## MgSiP2 (I-42d)
ML-r2SCAN, quasi-harmonic to first order results
mean linear thermal expansion at 300 K by r2SCAN: 4.1 10⁻⁶/K

## Ga6 Ni1 Sr1 (P4/mmm)
ML-r2SCAN, quasi-harmonic to first order results
mean linear thermal expansion at 300 K by r2SCAN: 15.9 10⁻⁶/K

## ScAsO4 (P21/c)
ML-r2SCAN, quasi-harmonic to first order results
mean linear thermal expansion at 300 K by r2SCAN: 4.8 10⁻⁶/K

## Cu1 S2 Se2 V2 (F-43m)
ML-r2SCAN+rVV10, quasi-harmonic to first order results
mean linear thermal expansion at 300 K by r2SCAN: 10.4 10⁻⁶/K

## Er1 Fe3 O9 Pr2 (P2_1)
ML-r2SCAN, quasi-harmonic to first order results
mean linear thermal expansion at 300 K by r2SCAN: 9.0 10⁻⁶/K

## Ga6 In1 Pd2 Sc4 Tl1 (P-6m2)
ML-r2SCAN, quasi-harmonic to first order results
mean linear thermal expansion at 300 K by r2SCAN: 14.8 10⁻⁶/K

## Au4 Ga4 Mg5 (I4/m)
ML-r2SCAN meta-GGA results
mean linear thermal expansion at 300 K: 17.8 ppm/K

## C1 Co3 Mo3 (Fd-3m)
ML-r2SCAN meta-GGA results
mean linear thermal expansion at 300 K: 8.0 ppm/K

## Mn4Al4V2Pd7 (Cmcm)
ML-r2SCAN, quasi-harmonic to first order results
mean linear thermal expansion at 300 K by r2SCAN: 12.6 10⁻⁶/K

## Ca1 Gd2 O4 (Pnma)
ML-r2SCAN meta-GGA results
mean linear thermal expansion at 300 K: 12.5 ppm/K

## Fe3 Mn1 N4 (P-4m2)
ML-r2SCAN, quasi-harmonic to first order results
mean linear thermal expansion at 300 K by r2SCAN: 4.2 10⁻⁶/K

## Hf1 Mg2 O4 (I4/mmm)
ML-r2SCAN, quasi-harmonic to first order results
mean linear thermal expansion at 300 K by r2SCAN: 8.4 10⁻⁶/K

## Cu6 Mo3 O25 Re4 (Cm)
ML-r2SCAN, quasi-harmonic to first order results
mean linear thermal expansion at 300 K by r2SCAN: 8.6 10⁻⁶/K

## N2 Nb1 U1 (R-3m)
ML-r2SCAN meta-GGA results
mean linear thermal expansion at 300 K: 6.2 ppm/K

## Ba2 Ca2 Cl4 F1 H7 Sr2 (Pccm)
ML-r2SCAN, quasi-harmonic to first order results
mean linear thermal expansion at 300 K by r2SCAN: 20.1 10⁻⁶/K

## Be1 P2 Si1 (I-42d)
ML-r2SCAN meta-GGA results
mean linear thermal expansion at 300 K: 4.3 ppm/K

## K2 O6 Pa1 Sb1 (Fm-3m)
ML-r2SCAN meta-GGA results
mean linear thermal expansion at 300 K: 7.0 ppm/K

## Co2 Ge2 Mg1 Zn1 (P3m1)
ML-r2SCAN meta-GGA results
mean linear thermal expansion at 300 K: 15.5 ppm/K

## Al1 Hf1 Ni2 (Amm2)
ML-r2SCAN, quasi-harmonic to first order results
mean linear thermal expansion at 300 K by r2SCAN: 9.8 10⁻⁶/K

## Co2 Mn3 Si3 (P6_3/mcm)
ML-r2SCAN, quasi-harmonic to first order results
mean linear thermal expansion at 300 K by r2SCAN: 10.9 10⁻⁶/K

## Al4 Cu1 Ge2 Ir1 Na2 (I4/mmm)
ML-r2SCAN, quasi-harmonic to first order results
mean linear thermal expansion at 300 K by r2SCAN: 17.9 10⁻⁶/K

## B6 Hf1 Ta1 Y1 (P4mm)
ML-r2SCAN meta-GGA results
mean linear thermal expansion at 300 K: 5.5 ppm/K

## O1 S1 (R-3)
ML-r2SCAN meta-GGA results
mean linear thermal expansion at 300 K: 26.3 ppm/K

## Hg1 Se2 Zn1 (P-4m2)
ML-r2SCAN+rVV10 results
mean linear thermal expansion at 300 K: 5.5 ppm/K